Q: What does ML-r2SCAN+rVV10 give for a SrHgI2(10-14) slab (R-3m) (from the bulk band edges)?
A: The valence band maximum below the vacuum level is 5.66 eV.

Task: estimate the ML-DFT-HSE06 result for a MoO3(001) slab (P4/nmm) (from the bulk band edges).
Answer: valence band maximum below the vacuum level 8.57 eV

Q: What does ML-DFT-HSE06 give for a Bi2V2O7(11-1) slab (C2/m) (from the bulk band edges)?
A: The valence band maximum below the vacuum level is 5.57 eV.

Task: estimate the ML-DFT-r2SCAN result for the (001) surface of K2WO3S (C2/m) (from the bulk band edges).
Answer: valence band maximum below the vacuum level 6.08 eV

Task: estimate the ML-DFT-HSE06 result for the (111) surface of Ra2LuSbO6 (Fm-3m) (from the bulk band edges).
Answer: valence band maximum below the vacuum level 4.03 eV

Q: What does ML-DFT-HSE06 give for the (111) surface of Ba3YP3 (P213) (from the bulk band edges)?
A: The valence band maximum below the vacuum level is 2.63 eV.

Task: estimate the ML-DFT-HSE06 result for a NaAlGe2O6(112) slab (C2/c) (from the bulk band edges).
Answer: valence band maximum below the vacuum level 8.86 eV

Task: estimate the ML-r2SCAN+rVV10 result for a HClO3(001) slab (P2_12_12_1) (from the bulk band edges).
Answer: valence band maximum below the vacuum level 8.77 eV